Surrogate-model predictions for possibly hypothetical materials.

Compound, Symmetry, Method, Electronic density of states at the Fermi level N(E_F) [per eV per atom]
BaCo2Ge3, "Cmcm, No. 63", ML-r2SCAN meta-GGA, 0.409
Hf6Ni3Ge2Pd4Rh, Pmm2, ML-r2SCAN meta-GGA, 0.391
BiMnNi, "I4/mmm, No. 139", ML-r2SCAN meta-GGA, 0.383
MgPtSnIn, P4mm, ML-r2SCAN meta-GGA, 0.338
Cu3Ni4Ga2, P4/mmm, ML-r2SCAN meta-GGA, 0.396
Ca6Ga2Au, Immm, ML-r2SCAN meta-GGA, 0.674
MgNb6Sc, "I4/mmm, No. 139", ML-r2SCAN meta-GGA, 1.02
IrLa2P4Pt3, "P-4m2, No. 115", ML-r2SCAN meta-GGA, 0.302
PdRh3Zn2, "Cmmm, No. 65", ML-r2SCAN meta-GGA, 0.97
AlPt3V12, "Pmmm, No. 47", ML-r2SCAN meta-GGA, 0.97
AsF2Sb5, "Cm, No. 8", ML-r2SCAN meta-GGA, 0.076
Ni3P2Pt, "Pmc21, No. 26", ML-r2SCAN meta-GGA, 0.399
Y2Au3Zn6, P-62m, ML-r2SCAN meta-GGA, 0.466
Tb2Ir3RhGe4, P-4m2, ML-r2SCAN meta-GGA, 0.433
Hf3IrOsPtSb, "P-1, No. 2", ML-r2SCAN meta-GGA, 0.421
Mn5Pd, "I4/mcm, No. 140", ML-r2SCAN meta-GGA, 0.477
Bi2Pd2Sr5, "Cmce, No. 64", ML-r2SCAN meta-GGA, 0.392
Pd2SnTe, "P-6m2, No. 187", ML-r2SCAN meta-GGA, 0.380
HfRhGa4, Cmcm, ML-r2SCAN meta-GGA, 0.281
GaSb2Sc, "Pmm2, No. 25", ML-r²SCAN+rVV10, 0.286
Sr3Ag4Cr4, Immm, ML-r2SCAN meta-GGA, 0.413
Ag2BaTe3, "Cmcm, No. 63", ML-r2SCAN meta-GGA, 0.281
AlLaRh, "P-62m, No. 189", ML-r2SCAN meta-GGA, 0.694
In4NiRu2, "I4/mmm, No. 139", ML-r2SCAN meta-GGA, 0.431
Ca3Ni2P4Pt2, "Pm, No. 6", ML-r2SCAN meta-GGA, 0.414
Ti6In2N, I4/mmm, ML-r2SCAN meta-GGA, 0.651
CuLi2Sc4Se, "P2/m, No. 10", ML-r2SCAN meta-GGA, 0.672
In4PdPt, "I4/mcm, No. 140", ML-r2SCAN meta-GGA, 0.400
YAu2Si2, I4/mmm, ML-r2SCAN meta-GGA, 0.232
Ca25Bi5Pd4Rh6, Ibam, ML-r2SCAN meta-GGA, 0.342
VWYC, P-3m1, ML-r2SCAN meta-GGA, 0.506
Hf5Ir2Si, I4/mcm, ML-r2SCAN meta-GGA, 0.85